Estimates, from a fitted model

Columns: ML-estimated Debye temperature θ_D [kelvin]; ML-estimated linear thermal expansion coefficient [10⁻⁶/K]; ML-estimated bulk modulus K [GPa]; ML-estimated atomic volume [Å³]; ML-estimated melting point T_m [K]
Sm₂Ir₂S₇ = 310, 9.6, 112, 18.85, 1700
Ta₂SnC = 300, 8.0, 205, 15.37, 2300
Cu0.4Cd1.6Os2O7 = 390, 4.6, 172, 11.97, 1400
PIr3 = 300, 7.8, 305, 13.70, 1900
YNiP₃ = 460, 10.4, 122, 16.49, 1500
Pt₀.₉₅Ni₀.₀₅ = 240, 9.3, 288, 14.90, 1900
Mo₀.₉₃Re₀.₀₇ = 450, 5.4, 276, 15.45, 2700
CaPdIn (Pnma) = 230, 17.5, 66, 22.5, 1200
As2Pb = 180, 16.2, 43.7, 24.8, 870
TiPd2In (Fm-3m) = 240, 15.2, 142, 16.29, 1700
Mo₄.₁₇Re₀.₈₃Si₃ = 450, 7.9, 247, 14.08, 2300
C₃TaB₄ = 820, 6.5, 249, 7.96, 2600
LaSn₀.₅Pb₂.₅ = 150, 17.4, 48.3, 29.4, 1200
PtSb₀.₂₄Sn₁.₇₆ = 210, 12.0, 113, 22.3, 1200
Li₂Si₇Ni = 540, 11.5, 89, 15.68, 1100
Hf₄Ho₂Ga₃C₃ (C2/c) = 350, 8.1, 133, 16.92, 2200
Sc5Cr6Cu2 = 370, 12.0, 100, 16.34, 1300
Mo₅P₁.₇B₁.₃ = 480, 7.3, 277, 12.97, 2200
Sr₂B₅H₂ClO₁₀ = 470, 15.8, 69, 10.86, 1200
HfZrTiRuRh = 280, 8.4, 168, 17.18, 1700
CdCeAgS3 = 230, 11.0, 56, 23.2, 1400
TeMo₂Si₂Rh = 310, 8.3, 129, 16.71, 1700
NbNi2Sb (Fm-3m) = 220, 11.9, 160, 14.53, 1600
SrCu₂As₁.₇₃Sb₀.₂₇ = 230, 18.8, 64, 19.45, 1300
LaSbAsO = 250, 13.8, 68, 22.7, 1500
NdCuAsO = 300, 14.0, 102, 16.74, 1700
BaSbPd (P-6m2) = 190, 16.2, 56, 29.4, 1400
Ca₀.₀₃Al₁.₉₇O₃ = 980, 6.5, 235, 8.78, 2100
ScFe₂Ge₂ = 400, 12.9, 123, 14.99, 1500
BaY₂ (Fd-3m) = 160, 13.5, 23.7, 40.6, 1200
thallic sulfide = 140, 20.7, 23.9, 25.8, 660
YSb12Os4 = 270, 9.5, 110, 23.3, 1500